Values estimated by a neural network for real and hypothetical materials (not simulated directly).

At the ML-r2SCAN with HSE06 band edges level, the point defect Al_{Ge} in ordered Sn0.5Ge0.5O2 (Cmmm, no. 65) (remark: further charges may be stable) shows a charge-state transition level (0/-1) referenced to the VBM of 0.91 eV. At the ML-r2SCAN+rVV10 with HSE06 band edges level, the point defect Mg_{Tl} in Tl7ScSb8 (thallium scandium antimonide) (F-43m, no. 216) (remark: further charges may be stable) shows a charge-state transition level (0/-1) referenced to the VBM of 0.02 eV. At the ML-r2SCAN+rVV10 with HSE06 band edges level, the point defect Cr_{In} in CdInSbTe (R3m, no. 160) (remark: further charges may be stable) shows a charge-state transition level (0/-1) referenced to the VBM of 0.54 eV. According to ML-r2SCAN with HSE06 band edges, the point defect Li_{Na} in NaLi3TiS4 (sodium lithium titanium sulfide) (R-3m, no. 166) (remark: further charges may be stable) has a charge-state transition level (0/-1) referenced to the VBM of 2.60 eV. According to ML-r2SCAN with HSE06 band edges, the point defect Sc_{O} in CaGeO3 (P-1, no. 2) (remark: further charges may be stable) has a charge-state transition level (0/-1) referenced to the VBM of 4.08 eV. According to ML-HSE06, Zn on Y's site in Y2Ge2O7 (Fd-3m) (remark: further charges may be stable) has a charge-state transition level (0/-1) referenced to the VBM of 0.81 eV. According to ML-r2SCAN with HSE06 band edges, Sm vacancy in Sm2Te3O12 (P-3m1) (remark: further charges may be stable; 4f levels left out) has a charge-state transition level (0/-1) referenced to the VBM of 1.74 eV. At the ML-HSE06 level, F vacancy in C5H5BF4KNO (Pbcm) (remark: further charges may be stable) shows a charge-state transition level (0/-1) referenced to the VBM of 4.93 eV. According to ML-DD-RSH-CAM, Al on Ge's site in Ge (Fd-3m) (remark: further charges may be stable) has a charge-state transition level (0/-1) referenced to the VBM of 0.01 eV. At the ML-r2SCAN+rVV10 with HSE06 band edges level, the point defect Co_{Ga} in Li2Ga2Te3O (C2, no. 5) (remark: further charges may be stable) shows a charge-state transition level (0/-1) referenced to the VBM of 0.75 eV. At the ML-HSE06 level, the point defect Ba_{Rb} in Rb2HgH4 (rubidium mercury hydride) (Cmcm, no. 63) (remark: further charges may be stable) shows a charge-state transition level (0/-1) referenced to the VBM of 3.67 eV. According to ML-HSE06, the point defect Se_{Zn} in CdZn2Se3 (cadmium zinc selenide) (Cc, no. 9) (remark: further charges may be stable) has a charge-state transition level (0/-1) referenced to the VBM of 1.73 eV. At the ML-r2SCAN with HSE06 band edges level, the point defect Nb_{La} in La2YAlO6 (lanthanum yttrium aluminum oxide) (P21/c, no. 14) (remark: further charges may be stable) shows a charge-state transition level (0/-1) referenced to the VBM of 4.83 eV. At the ML-r2SCAN with HSE06 band edges level, the point defect As_{Se} in K2CuAs8Se11 (Pbcn, no. 60) (remark: further charges may be stable) shows a charge-state transition level (0/-1) referenced to the VBM of 0.72 eV. At the ML-HSE06 level, the point defect N_{Te} in CuCdAlTe3 (copper cadmium aluminum telluride) (Cm, no. 8) (remark: further charges may be stable) shows a charge-state transition level (0/-1) referenced to the VBM of 0.02 eV. According to ML-r2SCAN with HSE06 band edges, Be on B's site in BaAl(BO3)F2 (P-62c) (remark: further charges may be stable) has a charge-state transition level (0/-1) referenced to the VBM of 2.02 eV. At the ML-r2SCAN+rVV10 with HSE06 band edges level, the point defect Li_{Ca} in Ag2CaSiTe4 (I-42m, no. 121) (remark: further charges may be stable) shows a charge-state transition level (0/-1) referenced to the VBM of 0.08 eV. According to ML-r2SCAN with HSE06 band edges, the point defect N_{S} in ordered SrCd0.5Zn0.5S2 (I-42m, no. 121) (remark: further charges may be stable) has a charge-state transition level (0/-1) referenced to the VBM of 1.10 eV. At the ML-HSE06 level, the point defect Ga_{Y} in Y2Si2O7 (P21/c, no. 14) (remark: further charges may be stable) shows a charge-state transition level (0/-1) referenced to the VBM of 5.13 eV. According to ML-HSE06, the point defect Vac_{V} in AlVO4 (aluminum vanadium oxide) (Cmcm, no. 63) (remark: further charges may be stable) has a charge-state transition level (0/-1) referenced to the VBM of 2.95 eV. According to ML-HSE06, the point defect Co_{Sr} in cubic perovskite SrSiO3 (remark: further charges may be stable) has a charge-state transition level (0/-1) referenced to the VBM of 4.09 eV. According to ML-r2SCAN+rVV10 with HSE06 band edges, the point defect N_{Te} in ordered ZnTe0.25Se0.25S0.5 (I-42m, no. 121) (remark: further charges may be stable) has a charge-state transition level (0/-1) referenced to the VBM of 0.06 eV. At the ML-DD-RSH-CAM level, interstitial F in BaTeF6 (P21/c) (remark: further charges may be stable) shows a charge-state transition level (0/-1) referenced to the VBM of 3.58 eV. At the ML-HSE06 level, the point defect Fe_{Zn} in ZnGa2GeN4 (I-42m, no. 121) (remark: further charges may be stable) shows a charge-state transition level (0/-1) referenced to the VBM of 3.44 eV. At the ML-r2SCAN with HSE06 band edges level, antisite vanadium on the Mn sublattice in MnV4O5 (manganese vanadium oxide) (Cmcm, no. 63) (remark: further charges may be stable) shows a charge-state transition level (0/-1) referenced to the VBM of 2.43 eV. At the ML-r2SCAN with HSE06 band edges level, the point defect Ga_{Ge} in ordered Sn0.25Ge0.75O2 (Immm, no. 71) (remark: further charges may be stable) shows a charge-state transition level (0/-1) referenced to the VBM of 0.78 eV. At the ML-r2SCAN with HSE06 band edges level, the point defect V_{Zr} in CaZrAs2O8 (I-4m2, no. 119) (remark: further charges may be stable) shows a charge-state transition level (0/-1) referenced to the VBM of 1.76 eV. According to ML-HSE06, N on P's site in InAl2P3 (Cc) (remark: further charges may be stable) has a charge-state transition level (0/-1) referenced to the VBM of 2.37 eV. At the ML-r2SCAN+rVV10 with HSE06 band edges level, the point defect Mn_{Al} in AlSb (aluminum antimonide) (remark: further charges may be stable) shows a charge-state transition level (0/-1) referenced to the VBM of 0.28 eV. At the ML-r2SCAN+rVV10 with HSE06 band edges level, Sb on Te's site in GaGeTe (R-3m) (remark: further charges may be stable) shows a charge-state transition level (0/-1) referenced to the VBM of 0.00 eV. According to ML-r2SCAN with HSE06 band edges, the point defect Li_{Zn} in Ba2ZnN2 (barium zinc nitride) (I4/mmm, no. 139) (remark: further charges may be stable) has a charge-state transition level (0/-1) referenced to the VBM of 0.20 eV. According to ML-HSE06, P on Se's site in BeSe (F-43m) (remark: further charges may be stable) has a charge-state transition level (0/-1) referenced to the VBM of 0.94 eV.